Estimated by a model fitted to DFT

* cubic LaRu2(110)/tetragonal titanium trialuminide (112): ML-estimated r2SCAN+rVV10 ideal work of separation (W_sep) 3.56 J/m^2
* P6422 TaSi2(10-10) on Pm-3m NbRh3(110): ML-estimated r2SCAN+rVV10 ideal work of separation (W_sep) 5.33 J/m^2
* cubic TbZn(110)/hexagonal Zr5Al3C(10-10): ML-estimated r2SCAN+rVV10 ideal work of separation (W_sep) 2.42 J/m^2
* tetragonal potassium tetrachloroplatinate (001)/hafnium oxide (100) [Pca21]: ML-estimated r2SCAN+rVV10 ideal work of separation (W_sep) 0.28 J/m^2
* rhombohedral RbNdO2(0001)/monoclinic indium disilicate (010): ML-estimated r2SCAN+rVV10 ideal work of separation (W_sep) 0.95 J/m^2
* hexagonal holmium(0001)/orthorhombic barium carbonate (001): ML-estimated r2SCAN+rVV10 (remark: this method failed a lab check: work of separation) ideal work of separation (W_sep) 0.99 J/m^2
* hexagonal carbon(0001)/cubic LaMg(100): ML-estimated r2SCAN+rVV10 ideal work of separation (W_sep) 1.19 J/m^2
* cubic nickel disilicide (111)/cubic tantalum(110): ML-estimated r2SCAN+rVV10 ideal work of separation (W_sep) 3.9 J/m^2